Q: What does ML-r2SCAN+rVV10 give for ordered Cd$_{0.8}$Zn$_{0.2}$Te (P$\bar{1}$, #2) (at 300 K)?
A: The isotopically pure lattice thermal conductivity is 3.17 W/(m K).

Task: estimate the ML-hybrid DFT (HSE06) result for Ca$_{2}$Cu$_{2}$Te$_{3}$ (P$\bar{3}$m1, #164).
Answer: predicted band gap 1.65 eV

Q: What does ML-HSE06 + spin-orbit coupling give for Zn0.5625Cd0.4375Se/In0.1875Al0.8125As0.6875Sb0.3125 on InP(001) (remark: this method failed a lab check)?
A: The electron barrier from the first layer into the second is 0.78 eV.

Q: What does ML-r2SCAN+rVV10 give for Sn(100) on Ti2N(101) (anti-rutile structure) (remark: this method failed a lab check)?
A: The work of separation is 2.40 J/m².

Q: What does ML-r2SCAN+U give for Sr$_{4}$VTeO$_{8}$ (C2, #5)?
A: The shear modulus is 46.6 GPa.

Q: What does ML-r2SCAN+rVV10 with HSE06 band edges give for the CsCl(100)/ScAl$_{3}$N$_{4}$(010) [wurtzite (11-20)] interface?
A: The valence offset (film less substrate) is -2.21 eV.

Q: What does ML-DFT (r2SCAN) give for double perovskite Ca$_{3}$TeO$_{6}$?
A: The bulk modulus is 127 GPa.

Q: What does ML-r2SCAN+rVV10 give for ScPS (001) (P4/nmm, #129)?
A: The surface energy is 0.54 J/m².

Q: What does ML-r2SCAN with HSE06 band edges give for an interstitial hydrogen atom (H$_{\mathrm{i}}$) in Cu$_{3}$VS$_{4}$ (P$\bar{4}$3m, #215) (remark: further charges may be stable)?
A: The transition level above valence band (+1/0) is 0.76 eV.

Task: estimate the ML-r2SCAN+rVV10 result for CdInGa$_{3}$Sb$_{4}$S (10$\bar{1}$) (P$\bar{1}$, #2).
Answer: ionization energy 4.83 eV

Q: What does ML-hybrid DFT (HSE06) give for NpS$_{2}$Br$_{2}$ (C2/m, #12)?
A: The predicted band gap is 2.06 eV.

Task: estimate the ML-r2SCAN with HSE06 band edges result for scandium-site magnesium (MgSc) in CuSc$_{2}$O$_{4}$ (P$\bar{1}$, #2) (remark: further charges may be stable).
Answer: transition level above valence band (+1/0) 0.52 eV

Q: What does ML-r2SCAN+rVV10 with HSE06 band edges give for the AlGaN$_{2}$(010) [wurtzite (10-10)]/LiCl(100) interface?
A: The valence offset (film less substrate) is 1.60 eV.

Task: estimate the ML-DFT (r2SCAN) result for Hf4Ni2SbAs (Pm).
Answer: bulk modulus 150 GPa

Q: What does ML-DFT (r2SCAN) give for NiRhTe4 (Cm)?
A: The formation energy is -0.32 eV per atom.

Task: estimate the ML-BEEF-vdW, on RPBE's structures result for SrCaLa$_{2}$Ir (001) (P4/mmm, #123).
Answer: adsorption energy of O by BEEF-vdW -2.73 eV

Task: estimate the ML-DFT (r2SCAN) result for Cs$_{3}$SrAcLa$_{2}$O$_{8}$ (Pc, #7).
Answer: hole mass 2.55 m_e

Task: estimate the ML-DFT (r2SCAN) result for non-crystalline Si$_{17}$Hf$_{16.3}$O$_{66.7}$ (remark: a learned potential made the glass).
Answer: static dielectric constant 8.9

Q: What does an ML model of a learned potential give for amorphous Al56Si35Ti9 oxide?
A: The density is 2.65 g/cm³.

Q: What does ML-r2SCAN+rVV10 give for the HfSiS/ML GaTe contact?
A: The unrelaxed work of separation is 0.29 J/m².

Task: estimate the ML-DFT (r2SCAN) result for SrNiGa$_{4}$ (Cmcm, #63).
Answer: plasma frequency 5.14 eV

Task: estimate the ML-DFT (r2SCAN) result for NaBHfTi$_{2}$W$_{18}$S$_{41}$ (P1, #1).
Answer: predicted band gap 0.58 eV

Task: estimate the ML-DFT-PBEsol result for Lu$_{15}$Al$_{8}$In$_{4}$Pd$_{6}$ (R3m, #160).
Answer: phonon-limited resistivity at 300 K 86 μΩ cm

Q: What does ML-DFT (r2SCAN) give for Sc$_{4}$InSbO$_{6}$ (C2, #5)?
A: The electronic permittivity by r2SCAN is 7.46.

Task: estimate the ML-DFT (r2SCAN) result for Ta$_{5}$Ti$_{2}$BN$_{4}$ (P2$_{1}$/m, #11).
Answer: bulk modulus 297 GPa

Q: What does ML-HSE06 on a learned potential's paths give for vacancy-mediated yttrium self-diffusion in Y$_{2}$Ge$_{2}$O$_{7}$ (C2/m, #12) (ion charge: 3, path: the easiest)?
A: The migration barrier is 1.52 eV.

Q: What does ML-DFT (r2SCAN) give for Ba$_{3}$GaO$_{4}$F (100) (I$\bar{4}$, #82) (from the bulk band edges)?
A: The ionization energy is 4.20 eV.

Q: What does ML-HSE06 + spin-orbit coupling give for In$_{0.1875}$Ga$_{0.8125}$As$_{0.4375}$Sb$_{0.5625}$/In$_{0.75}$Ga$_{0.25}$As$_{0.5625}$Sb$_{0.4375}$, coherently strained to (110)-oriented GaSb (remark: this method failed a lab check)?
A: The electron barrier from the first layer into the second is -0.06 eV.

Q: What does ML-DFT (r2SCAN) give for TiRu on AlP(001)?
A: The interface energy is 1.24 J/m².

Task: estimate the ML-r2SCAN+rVV10 with HSE06 band edges result for sulfur-site bromine (BrS) in Li$_{3}$Zn$_{4}$NbS$_{8}$ (P2, #3) (remark: further charges may be stable).
Answer: transition level above valence band (+1/0) 1.91 eV

Task: estimate the ML-DFT (r2SCAN) result for Cu$_{2}$Se$_{2}$ (P6$_{3}$/mmc, #194).
Answer: predicted band gap 0.00 eV

Task: estimate the ML-DFT (r2SCAN) result for a neutral missing oxygen atom (VO) in NaTiO(AsO$_{4}$) (Pnma, #62) (O-rich).
Answer: formation energy 2.51 eV